Surrogate-model predictions

Compound, Method, Remark, Work of separation [J/m²]
cubic niobium-tin(110) grown on CsCl-type VTc(110), ML-predicted r²SCAN+rVV10, -, 5.03
hexagonal niobium gallium carbide (0001) grown on orthorhombic dimolybdenum carbide (101), ML-predicted r²SCAN+rVV10, -, 4.92
orthorhombic Pd3Te2(110) grown on rhombohedral bismuth(01-12), ML-predicted r²SCAN+rVV10, -, 1.23
Pm-3m CoGa(110) on I-42d CuAlS2(101), ML-predicted r²SCAN+rVV10, this method failed a lab check: work of separation, 1.15
Fd-3m LaRu2(110) on Pnma NaMgF3(001), ML-predicted r²SCAN+rVV10, this method failed a lab check: work of separation, 0.9
monoclinic molybdenum dioxide (100) grown on orthorhombic disilicon dinitride oxide (100), ML-predicted r²SCAN+rVV10, this method failed a lab check: work of separation, 3.31
Fm-3m Ni(110) on Pnma NdGaO3(001), ML-predicted r²SCAN+rVV10, this method failed a lab check: work of separation, 2
Pm-3m PbTiO3(100) on I-42d CuInSe2(110), ML-predicted r²SCAN+rVV10, -, 0.72
tetragonal PdHg(101) grown on rhombohedral RbTmS2(10-11), ML-predicted r²SCAN+rVV10, this method failed a lab check: work of separation, 0.74
body-centered cubic lithium(111) grown on body-centered cubic sodium(100), ML-predicted r²SCAN+rVV10, -, 0.64
monoclinic Nb2Se(100) grown on H-phase Ti2AlN(10-10), ML-predicted r²SCAN+rVV10, -, 1.53
orthorhombic ZrPtGe(001) grown on body-centered cubic molybdenum(110), ML-predicted r²SCAN+rVV10, -, 4.1